At the ML-DFT (r2SCAN) level, Ti3Cr9Si4 (space group Pm, no. 6) shows an optical reflectivity R at 633 nm of 57.7 %.
According to ML-DFT (r2SCAN), Ni3P (space group Pnma) has an optical reflectivity R at 633 nm of 56.1 %.
At the ML-DFT (r2SCAN) level, Ni4PdZn2Sn (space group P4/mmm, no. 123) shows an optical reflectivity R at 633 nm of 60.6 %.
At the ML-DFT (r2SCAN) level, Ca2Ce4Be4In3Si2Ge3 (space group R3m, no. 160) shows an optical reflectivity R at 633 nm of 48.7 %.
According to ML-DFT (r2SCAN), Pd3TeAl3 (space group R-3m, no. 166) has an optical reflectivity R at 633 nm of 56.7 %.
According to ML-DFT (r2SCAN), S2RhIrAl2 (space group Pmc21, no. 26) has an optical reflectivity R at 633 nm of 41.7 %.
According to ML-DFT (r2SCAN), Mg2Al3W3 (space group P63/mcm, no. 193) has an optical reflectivity R at 633 nm of 55.4 %.
According to ML-DFT (r2SCAN), Mg3Rh2Co9 (space group Immm, no. 71) has an optical reflectivity R at 633 nm of 62.8 %.
According to ML-DFT (r2SCAN), PaZr3C2As2 (space group P3m1, no. 156) has an optical reflectivity R at 633 nm of 43.0 %.
According to ML-r²SCAN+rVV10, NaInTiTe3 (space group P21/m, no. 11) has an optical reflectivity R at 633 nm of 37.3 %.
At the ML-DFT (r2SCAN) level, Rh2IrPt (space group I4/mmm, no. 139) shows an optical reflectivity R at 633 nm of 81.4 %.
According to ML-DFT (r2SCAN), Ti2Ni3Au3 (space group Pmmm) has an optical reflectivity R at 633 nm of 61.7 %.
According to ML-DFT (r2SCAN), BaPd2Sn3 (space group Cmcm, no. 63) has an optical reflectivity R at 633 nm of 57.0 %.
According to ML-DFT (r2SCAN), Nb6CuAu3C3 (space group P4/mmm, no. 123) has an optical reflectivity R at 633 nm of 54.5 %.
According to ML-r²SCAN+rVV10, Sr8Si4CN3 (space group Pbcm, no. 57) has an optical reflectivity R at 633 nm of 31.2 %.
According to ML-r²SCAN+rVV10, Sr3Rh4Bi4 (space group Immm, no. 71) has an optical reflectivity R at 633 nm of 50.2 %.
According to ML-DFT (r2SCAN), Zr4Ti9Ga3Si2S7 (space group P3m1) has an optical reflectivity R at 633 nm of 52.6 %.
At the ML-r²SCAN+rVV10 level, Rb3Cd12As7P4 (space group R3m, no. 160) shows an optical reflectivity R at 633 nm of 33.4 %.
According to ML-DFT (r2SCAN), Ca3V6NiSb2 (space group R32, no. 155) has an optical reflectivity R at 633 nm of 50.2 %.
At the ML-DFT (r2SCAN) level, CrZn6 (space group Fm-3m, no. 225) shows an optical reflectivity R at 633 nm of 60.1 %.
At the ML-DFT (r2SCAN) level, CaVPdNb2 (space group I-4m2, no. 119) shows an optical reflectivity R at 633 nm of 56.8 %.
At the ML-DFT (r2SCAN) level, YSb (space group Pm-3m, no. 221) shows an optical reflectivity R at 633 nm of 36.6 %.
At the ML-DFT (r2SCAN) level, W2Ru5Ge (space group Pbam, no. 55) shows an optical reflectivity R at 633 nm of 60.1 %.
According to ML-DFT (r2SCAN), Th7NbCoB21Os7 (space group P-6m2) has an optical reflectivity R at 633 nm of 49.8 %.